Estimates, from a fitted model

For each compound: ML-estimated thermal conductivity [W/(m K)]; ML-estimated highest phonon frequency [meV]; ML-estimated bulk modulus [GPa]; ML-estimated linear thermal expansion coefficient [10⁻⁶/K]; ML-estimated average atomic volume [Å³]
YbScO3 = 4.31 82 180 8.3 12.0
Ca2.958Mn0.003Fe0.099Al1.94Sn0.01Si2.99O12 = 6.9 120 170 6.6 10.4
S2Ge0.83Si0.17 = 2.89 66 25 10.0 24
Rb6AlAgSe5 = 0.51 41 20 29.3 35
Al3Pd3Sb4 = 17.1 36 90 11.8 21
Ho4Ge2Se3O7 = 2.22 85 110 10.4 15.5
La5Ce3Mn = 2.84 22 27 11.6 34
CaEr2O4 = 2.25 79 120 10.9 13.7